* MgZr2TaZnCo (C2, #5): ML-r2SCAN θ_Debye 320 K
* GeSiS3 (P21/c), (010) surface, from the bulk band edges: ML-HSE06 EA 3.4 eV
* Ta2Co3 (Cmcm, #63): ML-r2SCAN optical dielectric constant (imaginary part, 633 nm) 28
* SrHgSiSe4 (Ama2, #40), aluminum-for-silicon substitution, at the defect's most favorable μ limit: ML-r2SCAN with HSE06 band edges (remark: further charges may be stable) formation energy in the +1 charge state with the Fermi level at the valence band maximum 0.9 eV
* Ba5Ca5P6Cl2O24 (P6_3/m, #176), for T = 300 K: ML-r2SCAN lattice contribution to the thermal conductivity with 100 nm grains 1.0 W/m-K
* Sc2MnPt9 (P4/mmm): ML-r2SCAN D(E_F) 0.8 per eV per atom
* SrCa2Rh12O21 (P3, #143): ML-r2SCAN m*_DOS (electrons) 7 m_0
* SnBe13 (P4/mcc, #124): ML-r2SCAN B 105 GPa